Approximate values from a learned model for real and hypothetical materials (not simulated directly)

Cu<sub>3</sub>Au (111)/single-layer molybdenum disulfide / ML-r²SCAN+rVV10 / ideal work of separation (unrelaxed) 0.84 J/m2
monolayer Sb2Te3 on Cd(0001) / ML-r²SCAN+rVV10 / ideal work of separation (unrelaxed) 0.49 J/m2